Estimates for ideal, clean interfaces

surrogate r2SCAN+rVV10 run on MnIr(112) (P4/mmm)/Pt₃Ge(101) (I4/mcm) finished: W_sep = 3.87 J/m^2
surrogate r2SCAN+rVV10 run on TbTe(100) (Fm3̄m)/YF₃(010) (Pnma) (remark: this method failed a lab check: work of separation) finished: W_sep = 0.49 J/m^2
surrogate r2SCAN+rVV10 run on ThSe(100) (Fm3̄m)/Sr₂NI(0001) (R3̄m) (remark: this method failed a lab check: work of separation) finished: W_sep = 0.31 J/m^2
surrogate r2SCAN+rVV10 run on TaAs₂(201̄) (C2/m)/Co₂FeAl(111) (Fm3̄m) finished: W_sep = 3.06 J/m^2